## KCeGeSe3 (space group Cmcm, no. 63)
ML-r²SCAN+rVV10 shifted to the HSE06 gap results
direct absorption onset at α = 1 μm⁻¹: 2.19 eV

## Bi4AlS7 (space group Cm, no. 8)
ML-r²SCAN+rVV10 results
cohesive energy: 3.46 eV per atom